A fitted model's guesses (not first-principles results)

[ML-r²SCAN+rVV10] amorphous 48.1Ta2O5–41.5SiO2–10.4TiO2 (mol%) (remark: a learned potential made the glass): Young's modulus = 82 GPa
[ML-r²SCAN+rVV10] amorphous 72.8Al2O3–24.6HfO2–2.6Y2O3 (mol%) (remark: a learned potential made the glass): Young's modulus = 157 GPa